Rough figures, taken from calculations and perturbed at random

A pair made of oxygen-site nitrogen and oxygen-site nitrogen in HfSiO<sub>4</sub> (hafnium(IV) silicate) [No. 141] was studied in approximate HSE, where its trap depth E<sub>c</sub> − E<sub>t</sub> (0/+) equals 4.22 eV.
A pair made of hafnium-site gallium and hafnium-site tantalum in ordered Hf<sub>0.5</sub>Zr<sub>0.5</sub>O<sub>2</sub> [No. 7] (chemically ordered alloy) was studied in approximate HSE, where its trap depth E<sub>c</sub> − E<sub>t</sub> (2−/−) equals 0.92 eV.
Within approximate HSE, a pair made of a substitutional nitrogen dopant and an interstitial oxygen atom in diamond cubic elemental silicon [No. 227] is found to have a trap depth E<sub>c</sub> − E<sub>t</sub> (−/0) of 0.78 eV.
A pair made of aluminum-site magnesium and aluminum-site magnesium in sapphire (aluminium oxide) was studied in approximate HSE, where its trap depth E<sub>c</sub> − E<sub>t</sub> (0/+) equals 7.62 eV.
Within approximate HSE, a pair made of aluminum-site beryllium and the arsenic vacancy in zinc blende aluminium arsenide is found to have a trap depth E<sub>c</sub> − E<sub>t</sub> (−/0) of -0.36 eV.
Within approximate HSE, a pair made of tin-site gallium and oxygen-site nitrogen in rutile tin(IV) oxide [No. 136] (remark: Ga_Sn–N_O(+4) may not be converged; Ga_Sn–N_O(+3) has rearranged away from the named sites) is found to have a trap depth E<sub>c</sub> − E<sub>t</sub> (3+/4+) of 1.15 eV.
Al on C's site next to As on C's site in C [Fd-3m] was studied in approximate HSE (remark: at or just beyond a band edge in HSE06), where its trap depth E<sub>c</sub> − E<sub>t</sub> (2−/0) equals 0.31 eV.
Within approximate HSE, a pair made of gallium-site iron and the gallium vacancy in wurtzite gallium mononitride is found to have a trap depth E<sub>c</sub> − E<sub>t</sub> (3−/2−) of 1.06 eV.